1. cubic CeO2(111) with a rhombohedral Sb(0001) overlayer: ML-r2SCAN+rVV10 (remark: this method failed a lab check) work per unit area to separate the interface into two free surfaces 0.36 J m-2
2. amorphous Si49Mg30Al21 oxide: ML-r2SCAN (remark: a learned potential made the glass) predicted band gap (tail states included) 4.32 eV
3. hexagonal Bi3O12Sr5 (P-62m, No. 189): ML-r2SCAN predicted energy gap 0.00 eV
4. amorphous SiO2/HfO2 with an oxide layer of 75% Sr and 25% Ho: ML-r2SCAN (remark: a learned potential made the glass; this method failed a lab check; the HfO2 is largely crystalline) Vth change -0.992 V
5. orthorhombic HHg10Sr2 (Cmm2, No. 35): ML-r2SCAN shear elastic modulus 9.1 GPa
6. amorphous Te53Si47 oxide: ML-r2SCAN with HSE06's shift (remark: a learned potential made the glass; this method failed a lab check) predicted Tauc-plot optical bandgap 3.76 eV
7. (211) tetragonal MgRb2SnTe4 surface (I-42m, No. 121): ML-r2SCAN specific surface energy 0.28 J m-2
8. W0.51Al0.21Fe0.17Cu0.11 glass: ML-r2SCAN (remark: a learned potential made the glass) energy of formation from the elements 0.26 eV atom⁻¹
9. (010) monoclinic Ca2O6RhTa surface (P21/c, No. 14), from the bulk band edges: ML-r2SCAN IP 5.49 eV
10. Hf2AsPAl2 (Imm2): ML-r2SCAN plasma energy ħω_p 3.97 eV
11. Fm-3m PtSn2(111) on P-3m1 Pr2O2S(0001): ML-r2SCAN+rVV10 (remark: this method failed a lab check) work per unit area to separate the interface into two free surfaces 0.61 J m-2
12. tetragonal TaO2(101)/cubic CaF2(110): ML-r2SCAN+rVV10 with HSE06 band edges (remark: this method failed a lab check) Schottky barrier Φn 1.86 eV
13. Zr3PdAg2Al3 (P-62m): ML-r2SCAN plasma energy ħω_p 2.48 eV
14. orthorhombic Fe6In6O13 (Imm2, No. 44): ML-r2SCAN+U and HSE06 electronic dielectric constant 5.78
15. orthorhombic ordered Sn0.75Ge0.25O2 (Immm, No. 71), vacant Ge site, under the most favorable growth conditions for the defect: ML-r2SCAN with HSE06 band edges (remark: further charges may be stable) midgap formation energy 8.36 eV
16. monoclinic Cu5Ge2Se7 (C2, No. 5): ML-r2SCAN plasma energy ħω_p 2.13 eV
17. rhombohedral RbSmO2(0001)/tetragonal AcOCl(001) stack: ML-r2SCAN+rVV10 with HSE06 band edges (remark: 4f levels left out) valence band offset Ev(RbSmO2) − Ev(AcOCl) 4.64 eV
18. MgPd5Ga (P4/mmm), Mg and Pd on each other's sites, charge: 0: ML-r2SCAN antisite pair formation energy (nearby sites) 0.71 eV
19. SeSI (Pmmn): ML-r2SCAN+rVV10 shear elastic modulus 10.0 GPa
20. bilayer MgPBr3: ML-r2SCAN+rVV10 (remark: this method failed a lab check) energy per unit area required to separate the layers 0.176 J m-2
21. (11-3) monoclinic B3Ca4O10Yb surface (Cm, No. 8): ML-r2SCAN specific surface energy 1.00 J m-2
22. P212121 Ag2GeO3(001) on Fd-3m Ge(110): ML-r2SCAN+rVV10 with HSE06 band edges valence band offset Ev(Ag2GeO3) − Ev(Ge) -1.27 eV
23. trigonal CoSSc2 (P-3m1, No. 164): ML-r2SCAN predicted energy gap 0.00 eV
24. rhombohedral As4HgIn4Se (R3m, No. 160), Mg dopant on an In site, under the most favorable growth conditions for the defect: ML-r2SCAN+rVV10 with HSE06 band edges (remark: further charges may be stable) midgap formation energy 1.47 eV